Estimates from a network trained on simulations for materials that may not exist:

compound & symmetry & case & functional & remark & result \\
\hline
calcium hafnium tin oxide (Ca$_8$Hf$_7$SnO$_{24}$) & I4/m & (121)-oriented surface & ML-r²SCAN & - & surface energy 1.43 J/m² \\
La$_6$Ge$_6$PAu & Imm2 & - & ML-GGA-PBEsol & - & bulk modulus 75 GPa \\
C$_{11}$H$_{14}$BrNO$_2$ & P-1 & - & ML-r2SCAN+rVV10 & - & hole mass 9.0 m_e \\
intermetallic ScNbZn$_{17}$ & R3m & - & ML-r²SCAN & - & predicted band gap 0.00 eV \\
Zr$_6$Zn$_2$CrFe$_2$Ir & Fm-3m & - & ML-r²SCAN & - & shear modulus 49 GPa \\
calcium niobium oxide (Ca$_6$NbO$_8$) & P2$_1$/m & - & ML-r²SCAN & - & shear modulus 69 GPa \\
nickel gallium hafnium silicide (Ni$_2$GaHfSi) & P3m1 & (0001)-oriented surface & ML-RPBE & - & adsorption energy of H by RPBE -0.48 eV \\
CsNaAg2Te2 & P-3m1 & (0001) surface, from the bulk band edges & ML-HSE06 & - & ionization energy 2.13 eV \\
barium lanthanum aluminum oxide (Ba$_6$La$_2$Al$_4$O$_{15}$) & P2/c & at 300 K & ML-r²SCAN & - & isotopically pure lattice thermal conductivity 1.09 W/(m K) \\
interface of AlAs$_{0.8125}$Sb$_{0.1875}$ with Al$_{0.625}$Ga$_{0.375}$As$_{0.5}$Sb$_{0.5}$ on a (110) GaAs substrate & - & - & ML-HSE06 + SOC & this method failed a lab check & electron barrier from the first layer into the second 0.13 eV \\
glassy GeSiSbTe (atomic ratio Ge:Si:Sb:Te = 15:6:26:53) & - & - & ML-r2SCAN+D3 & a learned potential made the glass & formation energy 0.04 eV/atom \\
silver tantalum niobium oxide (Ag$_2$Ta$_3$NbO$_{11}$) & C222$_1$ & (010)-oriented surface & ML-r²SCAN & - & ionization energy 6.66 eV \\
CuY2ZnO5 & Pnma & (100) surface, from the bulk band edges & ML-r²SCAN & - & ionization energy 5.14 eV \\
Ga$_4$Sb$_3$As & P6$_3$mc & - & ML-r2SCAN+rVV10 & - & formation energy -0.24 eV per atom \\
C$_{16}$H$_{16}$N$_2$OS & P-1 & - & ML-r2SCAN+rVV10 & - & hole mass 9.6 m_e \\
amorphous Hf42Zr25Mg17Al16 oxynitride with 28% N & - & - & ML-r2SCAN+rVV10 & a learned potential made the glass & density 6.92 g/cm³ \\